Rough figures, taken from calculations and perturbed at random

When the Sn$_\text{Hf}$–Ti$_\text{Hf}$ pair in m-HfO$_{2}$ is calculated with approximate HSE06, the binding energy of the complex (positive = bound) for (Sn$_\text{Hf}$–Ti$_\text{Hf}$)′′′ from Sn$_\text{Hf}$′′ + Ti$_\text{Hf}$′ is -0.41 eV.